ML estimates (not simulated directly)

orthorhombic In2N3Sc (space group No. 36), native nitrogen interstitial (N_{i}) by ML-DFT-HSE06 (remark: further charges may be stable) => ε(+1/0) − Ev 1.6 eV
monoclinic ordered CuAlTe0.5S1.5 (space group No. 5), substitutional magnesium impurity at the copper site (Mg_{Cu}) by ML-r2SCAN with HSE06 band edges (remark: further charges may be stable) => ε(+1/0) − Ev 2.3 eV
sulvanite-type Cu3TaTe4, interstitial hydrogen atom (H_{i}) by ML-DD-RSH-CAM (remark: further charges may be stable) => ε(+1/0) − Ev 0.5 eV
hexagonal MgSe (space group No. 186), antisite selenium on the magnesium sublattice (Se_{Mg}) by ML-r2SCAN+rVV10 with HSE06 band edges (remark: further charges may be stable) => ε(+1/0) − Ev 1.0 eV
tetragonal AgCdCuSe4Si (space group No. 82), substitutional arsenic impurity at the silicon site (As_{Si}) by ML-r2SCAN with HSE06 band edges (remark: further charges may be stable) => ε(+1/0) − Ev 0.9 eV
rhombohedral CaCr6S8 (space group No. 148), native chromium interstitial (Cr_{i}) by ML-DFT-HSE06 (remark: further charges may be stable) => ε(+1/0) − Ev 1.1 eV
SiC (space group P63mc), interstitial O by ML-DFT-HSE06 (remark: further charges may be stable) => ε(+1/0) − Ev 0.3 eV
orthorhombic NdRbS4Si (space group No. 19), antisite neodymium on the rubidium sublattice (Nd_{Rb}) by ML-r2SCAN+rVV10 with HSE06 band edges (remark: further charges may be stable; 4f levels left out) => ε(+1/0) − Ev 3.0 eV
cubic ordered FeTe0.25Se0.75 (space group No. 215), substitutional gold impurity at the iron site (Au_{Fe}) by ML-DFT-HSE06 (remark: further charges may be stable) => ε(+1/0) − Ev 0.1 eV
cubic P2Pt (space group No. 205), substitutional oxygen impurity at the phosphorus site (O_{P}) by ML-DD-RSH-CAM (remark: further charges may be stable) => ε(+1/0) − Ev 0.7 eV
hexagonal BaNiO3 (space group No. 194), substitutional iodine impurity at the oxygen site (I_{O}) by ML-r2SCAN with HSE06 band edges (remark: further charges may be stable) => ε(+1/0) − Ev 2.1 eV
orthorhombic GaLi3S3 (space group No. 62), substitutional magnesium impurity at the gallium site (Mg_{Ga}) by ML-DFT-HSE06 (remark: further charges may be stable) => ε(+1/0) − Ev 0.6 eV
tetragonal Hf3O10Sr4 (space group No. 139), vacancy on the oxygen sublattice (V_{O}) by ML-DFT-HSE06 (remark: further charges may be stable) => ε(+1/0) − Ev 4.4 eV
orthorhombic Na2NbSe4Tl (space group No. 42), antisite niobium on the selenium sublattice (Nb_{Se}) by ML-r2SCAN+rVV10 with HSE06 band edges (remark: further charges may be stable) => ε(+1/0) − Ev 1.1 eV
hexagonal CuS7SnY3 (space group No. 173), substitutional fluorine impurity at the sulfur site (F_{S}) by ML-DFT-HSE06 (remark: further charges may be stable) => ε(+1/0) − Ev 1.7 eV
hexagonal AlCOSc (space group No. 186), substitutional silicon impurity at the aluminum site (Si_{Al}) by ML-DFT-HSE06 (remark: further charges may be stable) => ε(+1/0) − Ev 2.2 eV
tetragonal KLaNaNbO5 (space group No. 129), substitutional erbium impurity at the lanthanum site (Er_{La}) by ML-DFT-HSE06 (remark: further charges may be stable; 4f levels left out) => ε(+1/0) − Ev 0.9 eV
hexagonal C3Ga3Tm (space group No. 194), vacancy on the carbon sublattice (V_{C}) by ML-DFT-HSE06 (remark: further charges may be stable; 4f levels left out) => ε(+1/0) − Ev 0.6 eV
monoclinic Hf2S6Ti (space group No. 12), substitutional niobium impurity at the titanium site (Nb_{Ti}) by ML-DFT-HSE06 (remark: further charges may be stable) => ε(+1/0) − Ev 0.9 eV
MoO3 (space group P21/m), O vacancy by ML-DFT-HSE06 (remark: further charges may be stable) => ε(+1/0) − Ev 2.7 eV
triclinic C9H14ClNO4 (space group No. 2), native carbon interstitial (C_{i}) by ML-DFT-HSE06 (remark: further charges may be stable) => ε(+1/0) − Ev 1.5 eV
CaMg2Bi2 (space group P-3m1), O on Bi's site by ML-r2SCAN+rVV10 with HSE06 band edges (remark: further charges may be stable) => ε(+1/0) − Ev 0.5 eV
tetragonal BiBrO2Pb (space group No. 107), interstitial hydrogen atom (H_{i}) by ML-DFT-HSE06 (remark: further charges may be stable) => ε(+1/0) − Ev 2.6 eV
orthorhombic O7Zr3 (space group No. 59), vacancy on the oxygen sublattice (V_{O}) by ML-r2SCAN with HSE06 band edges (remark: further charges may be stable) => ε(+1/0) − Ev 1.4 eV
cubic InP (space group No. 216), substitutional sulfur impurity at the phosphorus site (S_{P}) by ML-r2SCAN with HSE06 band edges (remark: further charges may be stable) => ε(+1/0) − Ev 1.4 eV
monoclinic ordered SiSe0.5S1.5 (space group No. 8), substitutional chlorine impurity at the sulfur site (Cl_{S}) by ML-r2SCAN+rVV10 with HSE06 band edges (remark: further charges may be stable) => ε(+1/0) − Ev 1.7 eV
monoclinic PbSSe (space group No. 14), antisite sulfur on the lead sublattice (S_{Pb}) by ML-r2SCAN+rVV10 with HSE06 band edges (remark: further charges may be stable) => ε(+1/0) − Ev 0.1 eV
cubic GeSr2 (space group No. 225), vacancy on the germanium sublattice (V_{Ge}) by ML-DFT-r2SCAN (remark: further charges may be stable) => ε(+1/0) − Ev 0.9 eV
monoclinic Ba4Ga2O7 (space group No. 14), substitutional rubidium impurity at the barium site (Rb_{Ba}) by ML-DFT-HSE06 (remark: further charges may be stable) => ε(+1/0) − Ev 0.5 eV
Ca6GaN5 (space group P63/mcm), Tb on Ca's site by ML-DFT-HSE06 (remark: further charges may be stable; 4f levels left out) => ε(+1/0) − Ev 1.6 eV
rhombohedral ordered Bi2Te1.5Se1.5 (space group No. 160), vacancy on the selenium sublattice (V_{Se}) by ML-DFT-HSE06 (remark: further charges may be stable) => ε(+1/0) − Ev 0.7 eV
monoclinic Cr2GaO8Rb (space group No. 12), substitutional silicon impurity at the gallium site (Si_{Ga}) by ML-r2SCAN with HSE06 band edges (remark: further charges may be stable) => ε(+1/0) − Ev 2.6 eV